Formula & Symmetry & System & Functional & Remark & Result \\
\hline
Ni$_2$RbP$_2$ & Cmcm, no. 63 & - & ML-r²SCAN & - & G 27.4 GPa \\
ordered NiGe$_{0.25}$Si$_{0.75}$ & P2$_1$/m, no. 11 & (012) facet & ML-r²SCAN & - & r2SCAN E$_{ad}$(CH$_3$) -0.24 eV \\
Pd$_8$Sn$_2$Ga$_3$Ca$_3$ & P2$_1$/m, no. 11 & - & ML-r²SCAN & - & bulk modulus K 97 GPa \\
orthorhombic YF$_3$ (111)/tetragonal BaO$_2$ (110) interface & - & - & ML-r2SCAN+rVV10 & this method failed a lab check & work of separation per unit area 0.86 J/m² \\
CuIn$_3$LiF$_{12}$ & Amm2, no. 38 & substitutional Ni impurity at the Cu site, in the growth regime where the defect forms most readily & ML-r2SCAN with HSE06 band edges & further charges may be stable & midgap formation energy 0.28 eV \\
4H SiC(11-20) on Fm-3m Cs2GeF6(111) & - & - & ML-r2SCAN+rVV10 with HSE06 band edges & - & valence band offset (SiC relative to Cs$_2$GeF$_6$) 5.76 eV \\
amorphous Si92C8 at 2.503 g/cm³ & - & - & ML-r2SCAN+rVV10 & a learned potential made the glass & modulus of elasticity in tension 133 GPa \\
In$_2$TlKSe$_4$ & I422, no. 97 & - & ML-r2SCAN+rVV10 & - & hole eff. mass 0.81 mₑ \\
TbLiSb$_2$ & P1, no. 1 & - & ML-r2SCAN+rVV10 & - & G 30.3 GPa \\
K2CuO2 & Pbcn & N on O's site & ML-HSE06 & further charges may be stable & (-1/0) thermodynamic transition level above the valence band edge 2.48 eV \\
amorphous Si72Mo16B12 oxide & - & - & ML-r2SCAN+rVV10 & a learned potential made the glass & modulus of elasticity in tension 53 GPa \\
AlCu in contact with HfO$_2$, with 4.5 O/nm² at the interface & - & - & ML-r²SCAN & a learned potential made the glass & work of separation W$_{sep}$ without relaxation 3.54 J/m² \\
Tb2DyScTi2O10 & Imm2 & - & ML-r²SCAN & - & hole eff. mass 2.19 mₑ \\
PBr & Pnma, no. 62 & H at an interstitial site & an ML model of the study of a defect (r2SCAN, against HSE06's band edges) & further charges may be stable & E$_{form}$ (mid-gap Fermi level, growth conditions favoring the defect) 1.51 eV \\
Al$_2$Rh$_3$Mg$_3$ & P4/mmm, no. 123 & - & ML-r2SCAN, quasi-harmonic to first order & - & mean linear thermal expansion coefficient at 300 K from r2SCAN 11.9 10⁻⁶/K \\
hexagonal Cd (0001)/fcc Cu (110) interface & - & - & ML-r2SCAN+rVV10 & this method failed a lab check & work of separation per unit area 2.15 J/m² \\
lithium hexafluorohafnate & P$\bar{3}$1m, no. 162 & - & ML-r2SCAN+rVV10 & - & hole eff. mass 5.9 mₑ \\
HgAs$_2$S$_4$ & P1, no. 1 & - & ML-G0W0 with spin-orbit coupling & - & estimated band-gap energy 2.26 eV \\
In$_2$CuPSe$_2$ & I$\bar{4}$m2, no. 119 & - & ML-r2SCAN+rVV10 & - & bulk modulus K 67 GPa \\
Nb in Ni at 750 K & - & - & ML-r²SCAN & - & ΔG$_{seg}$ at grain boundaries -0.61 eV \\
melt-quenched amorphous (Al$_2$O$_3$)$_{0.333}$(TiO$_2$)$_{0.36}$(HfO$_2$)$_{0.307}$ & - & - & ML-r2SCAN+rVV10 & a learned potential made the glass & modulus of elasticity in tension 147 GPa \\
hexagonal Tm (10$\bar{1}$1) on top of cubic CaO (100) & - & - & ML-r2SCAN+rVV10 with HSE06 band edges & this method failed a lab check; 4f levels left out & E$_c$ − E$_F$ at the interface 0.64 eV \\
SnAgHgRbS$_4$ & C2, no. 5 & - & ML-r²SCAN & - & formation energy from the elements -0.61 eV/atom \\
single-layer PdS$_2$ in contact with Td-MoTe$_2$ & - & - & ML-r2SCAN+rVV10 & - & ideal work of separation (unrelaxed) 0.28 J/m² \\